CuZnMoO5 [C2/c, no. 15]; ML-r2SCAN; shear modulus: 32.0 GPa